Approximate values from a learned model for real and hypothetical materials (not simulated directly).

compound  functional  remark  static k value
amorphous Hf46Dy44Al10 oxide  ML-r2SCAN  a learned potential made the glass  17
a-Ta$_2$O$_5$–TeO$_2$–TiO$_2$–In$_2$O$_3$ (36.9 mol% Ta$_2$O$_5$, 34 mol% TeO$_2$, 24.1 mol% TiO$_2$, 5 mol% In$_2$O$_3$)  ML-r2SCAN  a learned potential made the glass  20
a-Ge$_{23}$S$_{77}$ (at.%)  ML-r2SCAN  a learned potential made the glass  5.3
a-Al$_{0.57}$B$_{0.29}$Si$_{0.14}$O$_{0.92}$N$_{0.43}$  ML-r2SCAN  a learned potential made the glass  7.4